A fitted model's guesses for possibly hypothetical materials

When C₁₀H₂₄Sn₆Ga₂P₂ (P1̄) is calculated with ML-r²SCAN+rVV10, the predicted bandgap energy is 2.54 eV. When TbGeBi (P1) is calculated with ML-r²SCAN+rVV10 (remark: 4f levels left out), the predicted bandgap energy is 0.00 eV. We ran ML-r²SCAN+U on CsTl₅ZnFeO₅ (P1̄) and found that its predicted bandgap energy is 1.27 eV. We ran ML-r²SCAN on Pd₂TaAl (P4/mmm) and found that its predicted bandgap energy is 0.00 eV. When K₂ThSi₃O₉ (P6₃/m) is calculated with ML-r²SCAN, the predicted bandgap energy is 5.37 eV. We ran ML-r²SCAN+U on CuBe₂O₃ (P4₂/mmc) and found that its predicted bandgap energy is 1.78 eV. We ran ML-r²SCAN on ScHfPd₆ (C222) and found that its predicted bandgap energy is 0.00 eV. When CoZn2In (Cmmm) is calculated with ML-r²SCAN, the predicted bandgap energy is 0.00 eV.